Estimated by a model fitted to DFT

bulk hexagonal BN, C on B's site next to interstitial Li / ML-HSE06 / pair binding energy (C_B(0) + Li_i(+1) → C_B–Li_i(+1)) 0.25 eV
monoclinic Ga2O3, Cu substituting for Ga and interstitial H side by side / ML-predicted HSE06 (remark: shallow levels aren't counted) / transition level above valence band (+1/0) 1.24 eV
diamond-cubic Ge in Fd-3m, substitutional beryllium on the germanium sublattice next to interstitial oxygen / surrogate HSE06 (remark: shallow levels aren't counted) / 0/-2 level, VBM-referenced 0.03 eV
Nb in Im-3m, Sn_Nb-V_Nb pair, bcc / ML-r2SCAN / diffusion barrier 1.08 eV
monoclinic ZrO2, substitutional In on the Zr sublattice beside Ca at a Zr site / estimated HSE06 (remark: shallow levels aren't counted) / ε(0/-1) above the valence band maximum 0.84 eV
alpha-quartz SiO2 in P3221, nearest-neighbor pair of sodium in place of one silicon atom and magnesium on the silicon site / surrogate HSE06 (remark: shallow levels aren't counted) / thermodynamic charge transition level (-1/-2) from the valence band 3.97 eV
wurtzite ZnO in P63mc, Al_Zn-N_O pair / ML-HSE06 / binding energy (positive if they attract) (Al_Zn(+1) + N_O(0) → Al_Zn–N_O(+1)) 0.03 eV
InGaZnO4 in P2/m, K substituting for Zn next to Sn at a Ga site, an ordered alloy / ML-HSE06 / binding energy for E_F pinned at the valence band's top -0.17 eV
cuprite Cu2O, Si on Cu's site next to Zn on Cu's site / surrogate HSE06 (remark: shallow levels aren't counted) / transition level above valence band (+2/+1) 0.94 eV
Si in Fd-3m, Ru migration by the interstitial mechanism, diamond-cubic, charge +1 / estimated r2SCAN / migration enthalpy 0.78 eV
GaP in F-43m, interstitial Se atom [0], zinc-blende / ML-r2SCAN / energy barrier for diffusion (excluding formation) 1.04 eV
cubic Y2O3, 1NN complex of Zn on the Y sublattice with the Ca_Y substitutional defect / estimated HSE06 / binding energy of the neutral pair 0.96 eV